Neural-network predictions for possibly hypothetical materials (not simulated directly).

Calculations on ordered SrSn0.5Ge0.5O3 (P4/mcc) with ML-r2SCAN yield an electron band mass of 0.260 m_e.
Calculations on C2H8Cl3CdN (P2_1/c) with ML-r²SCAN+rVV10 yield an electron band mass of 0.78 m_e.
With ML-r²SCAN+U, we obtain for Ni3As4P2W3O27 (P1) an electron band mass of 6.9 m_e.
Calculations on Bi4V2O11 (P2/c) with ML-r2SCAN yield an electron band mass of 2.67 m_e.
Calculations on NdAlTiO5 (C2/c) with ML-r2SCAN yield an electron band mass of 2.10 m_e.
With ML-r2SCAN, we obtain for YNbRu2Bi2 (Pmn21) an electron band mass of 0.67 m_e.
Calculations on CsLiMg2O3 (Ama2) with ML-r2SCAN yield an electron band mass of 0.43 m_e.
Calculations on TiVO4 (C222_1) with ML-r²SCAN+U+rVV10 yield an electron band mass of 1.61 m_e.
With ML-r²SCAN+rVV10, we obtain for C5H2F4N2 (P21/c) an electron band mass of 4.8 m_e.
With ML-r²SCAN+U, we obtain for ZnFe2F8 (P-4) an electron band mass of 38 m_e.
Calculations on Ac3NiSiS7 (P1) with ML-r2SCAN yield an electron band mass of 9.5 m_e.
With ML-r²SCAN+U, we obtain for NaVMo4O8 (P-1) an electron band mass of 13.7 m_e.
Calculations on ScTl(AuO3)2 (R-3) with ML-r2SCAN yield an electron band mass of 1.07 m_e.
With ML-r²SCAN+rVV10, we obtain for Nd2SeS2 (P-3m1) an electron band mass of 0.60 m_e.
With ML-r2SCAN, we obtain for EuInTi2O7 (C2) an electron band mass of 23.8 m_e.
With ML-r²SCAN+rVV10, we obtain for CaLaCuTe3 (Cmcm) an electron band mass of 0.62 m_e.
With ML-r2SCAN, we obtain for Ga2SiAg2Ru3S12 (Cc) an electron band mass of 2.75 m_e.
Calculations on Ti7H8N6O2Se (P-1) with ML-r²SCAN+rVV10 yield an electron band mass of 3.2 m_e.
Calculations on K2CsAlAs2 (Ibam) with ML-r²SCAN+rVV10 yield an electron band mass of 0.205 m_e.
With ML-r²SCAN+U+rVV10, we obtain for NH4V3O7 (P-1) an electron band mass of 5.1 m_e.
Calculations on Y2Zn2O5 (C2/m) with ML-r2SCAN yield an electron band mass of 0.41 m_e.
With ML-r²SCAN+U, we obtain for CuWSrO5 (C2/c) an electron band mass of 4.5 m_e.
Calculations on Mg4BeTe5 (I-4) with ML-r²SCAN, over all directions yield an electron band mass of 0.36 m_e.
Calculations on Ag2Ga2SiS6 (Cc) with ML-r2SCAN yield an electron band mass of 0.274 m_e.